Compound & Space group & Method & Result \\
\hline
trigonal Cl6 Hg1 Sn1 & P-31c & ML-r²SCAN+U+rVV10 shifted to the HSE06 gap & refractive index at 589 nm (across c) 1.96 \\
tetragonal ordered Mg0.5Zn0.5Zr3 & P4/mmm & ML-r²SCAN & interband ε2 (3 eV) 14.2 \\
Sr2Ni5Si4 & C2/m & ML-r²SCAN & elastic constant (C33) 118 GPa \\
PdCu & P-3m1 & ML-r²SCAN & elastic constant (C33) 295 GPa \\